# Values estimated by a neural network for possibly hypothetical materials (not first-principles results)

ML-DFT (r2SCAN) predicts that Ce12Zn3CdS24 (Amm2) has a universal anisotropy index A^U of 0.197.
ML-r²SCAN+rVV10 predicts that monoclinic C<sub>6</sub>Cl<sub>12</sub>F<sub>6</sub>HgO<sub>8</sub>S<sub>4</sub> (C2/c, no. 15) has a universal anisotropy index A^U of 0.86.
ML-DFT (r2SCAN) predicts that monoclinic GaO<sub>15</sub>Ra<sub>2</sub>Sc<sub>5</sub>Zn<sub>4</sub> (Cm, no. 8) has a universal anisotropy index A^U of 0.257.
ML-DFT (r2SCAN) gives Ac2H2TeS (P-3m1) a universal anisotropy index A^U of 0.30.